Estimates, from a fitted model

Columns: ML-estimated thermal conductivity [W/(m K)]; ML-estimated melting temperature [K]; ML-estimated heat of formation [eV/atom]
SBr₇Cl₃ is 0.72, 280, -0.21
Ba₅SrS₆ is 2.66, 2200, -2.40
Zn₀.₀₀₆₈InCu₀.₆₇₃₂Ag₀.₃Te₂ [#122] is 1.74, 1000, -0.31
ordered InAgSe₁.₅S₀.₅ is 0.64, 1200, -0.48
FeHF is 5.2, 920, -1.31
La₀.₂Eu₀.₈SbSe₂O is 1.02, 1200, -1.64
Al₂AgAsSe₅ is 0.68, 1000, -0.62
Sr(HO)₂ is 8.1, 1000, -2.01